Crystal & Functional & Remark & Ideal work of separation (W$_{sep}$) [J/m²] \\
\hline
barium stannate (100) [Pm$\bar{3}$m]/Ni$_5$Ge$_3$(100) [C2] interface & ML-r2SCAN+rVV10 & this method failed a lab check & 2.08 \\